ML estimates for known or invented materials.

ML-r2SCAN run on Hf2TiPt3Zn3 (space group Pnma) finished: enthalpy of formation = -0.8 eV/atom